Estimated by a model fitted to DFT

With surrogate r²SCAN+rVV10, we obtain for C2/m Nb6C5(110) on Fm-3m Pt(100) a work per unit area to separate the interface into two free surfaces of 4.6 J/m^2. Calculations on ZnTe(110) (F-43m) covered by InTe(111) (Fm-3m) with surrogate r²SCAN+rVV10 (remark: this method failed a lab check: work of separation) yield a work per unit area to separate the interface into two free surfaces of 0.4 J/m^2.